Machine-learning estimates, not calculations

## cubic RuAl (110)/C15 MgCu₂ (100) junction
estimated r²SCAN+rVV10 results
ideal work of separation: 3.22 J/m²

## P21/c Pt5Se4(001) on P-4m2 InGaSb2(112) [zincblende (110)]
estimated r²SCAN+rVV10 results
remark: this method failed a lab check: work of separation
ideal work of separation: 0.96 J/m²

## trigonal IrGe₄ (101̄1)/rhombohedral PdCoO₂ (0001) junction
estimated r²SCAN+rVV10 results
ideal work of separation: 4.02 J/m²

## L21 Co₂FeAl (110)/cubic Lu₂Ti₂O₇ (110) junction
estimated r²SCAN+rVV10 results
remark: this method failed a lab check: work of separation
ideal work of separation: 1 J/m²

## tetragonal NiF₂ (100)/cubic FeSi (110) junction
estimated r²SCAN+rVV10 results
ideal work of separation: 0.84 J/m²

## Fm-3m Al(100) on Pnma Nb2C(011)
estimated r²SCAN+rVV10 results
ideal work of separation: 3.09 J/m²

## Sr-terminated SrMoO₃ (001) covered by Ba (110)
estimated r²SCAN+rVV10 results
remark: this method has passed no lab check, and failed one on pairs that react
ideal work of separation: 0.85 J/m²

## P3121 GaPO4(10-10) on P4/nmm LaCuOSe(100)
estimated r²SCAN+rVV10 results
ideal work of separation: 0.72 J/m²

## hexagonal Si₃N₄ (101̄0)/tetragonal CdAs₂ (110) junction
estimated r²SCAN+rVV10 results
ideal work of separation: 0.82 J/m²

## trigonal SnS₂ (0001)/hexagonal ZnS (101̄0) junction
estimated r²SCAN+rVV10 results
ideal work of separation: 0.3 J/m²

## orthorhombic Ta₃N₅ (001)/rhombohedral B₆As (011̄2) junction
estimated r²SCAN+rVV10 results
ideal work of separation: 2.13 J/m²

## trigonal BaMg₂P₂ (0001)/β-ZrMo₂O₈ (201̄) junction
estimated r²SCAN+rVV10 results
ideal work of separation: 1.16 J/m²

## cubic ScAs (100)/hexagonal Zr₅Si₃ (101̄0) junction
estimated r²SCAN+rVV10 results
ideal work of separation: 2.37 J/m²

## trigonal MgBr₂ (0001)/tetragonal BiOI (001) junction
estimated r²SCAN+rVV10 results
ideal work of separation: 0.16 J/m²

## R-3m KTbS2(0001) on R3m MoS2(0001)
estimated r²SCAN+rVV10 results
ideal work of separation: 0.25 J/m²

## TiSi₂ (010) (Fddd)/tetragonal WB (001) junction
estimated r²SCAN+rVV10 results
ideal work of separation: 3.28 J/m²

## orthorhombic SrHfO₃ (001)/tetragonal InGaP₂ (112) [zincblende (110)] junction
estimated r²SCAN+rVV10 results
ideal work of separation: 1.32 J/m²

## tetragonal Hf₃Si₂ (110)/monoclinic MgWO₄ (110) junction
estimated r²SCAN+rVV10 results
remark: this method failed a lab check: work of separation
ideal work of separation: 2.67 J/m²

## cubic DyH₂ (110)/pyrochlore Bi₂Ir₂O₇ (110) junction
estimated r²SCAN+rVV10 results
ideal work of separation: 3.83 J/m²

## CsCl-type PrHg (111)/cubic CdTe (110) junction
estimated r²SCAN+rVV10 results
remark: this method failed a lab check: work of separation
ideal work of separation: 1.46 J/m²

## tetragonal K₂HgO₂ (001)/hexagonal WSe₂ (0001) junction
estimated r²SCAN+rVV10 results
ideal work of separation: 0.27 J/m²

## Fm-3m Ag(110) on Pna21 BiInO3(100)
estimated r²SCAN+rVV10 results
remark: this method failed a lab check: work of separation
ideal work of separation: 1 J/m²

## P-6m2 ZrTe(11-20) on Fm-3m Cu(100)
estimated r²SCAN+rVV10 results
ideal work of separation: 2.06 J/m²

## hexagonal Hf₅Si₃ (101̄0)/fcc Pd (100) junction
estimated r²SCAN+rVV10 results
ideal work of separation: 5.25 J/m²

## fcc Ni (111)/AlB2-type YSi₂ (112̄0) junction
estimated r²SCAN+rVV10 results
ideal work of separation: 3.36 J/m²

## β′-TaRu (101)/trigonal Te (101̄0) junction
estimated r²SCAN+rVV10 results
remark: this method failed a lab check: work of separation
ideal work of separation: 2.82 J/m²

## tetragonal Ni₂B (110)/hexagonal ScTe (101̄3) junction
estimated r²SCAN+rVV10 results
ideal work of separation: 3.21 J/m²

## tetragonal InBi (102)/oP₁₀-CrB₄ (001) junction
estimated r²SCAN+rVV10 results
ideal work of separation: 1.78 J/m²

## PbFCl-type NdOCl (001)/rhombohedral SmSI (0001) junction
estimated r²SCAN+rVV10 results
ideal work of separation: 0.21 J/m²

## I4/mmm ZrAl3(101) on Pm-3m TmTl(100)
estimated r²SCAN+rVV10 results
ideal work of separation: 2.64 J/m²

## B2 ErMg (100)/bcc Ta (110) junction
estimated r²SCAN+rVV10 results
ideal work of separation: 3.02 J/m²

## cubic RuAl (100)/hexagonal YCuO₂ (112̄0) junction
estimated r²SCAN+rVV10 results
remark: this method failed a lab check: work of separation
ideal work of separation: 2.16 J/m²